{"formula": "Ca₂PN₃", "sg": "Cmce", "xc": "ML-HSE06 hybrid DFT", "double refraction": 0.05}